Q: What does ML-r²SCAN+rVV10 with HSE06 band edges give for the Mg(0001)–Si$_2$N$_2$O(010) interface?
A: The electron injection barrier is 3.5 eV.

Task: estimate the ML-r²SCAN+rVV10 with HSE06 band edges result for the Ta(110)–CaO(001) interface.
Answer: electron injection barrier 1.2 eV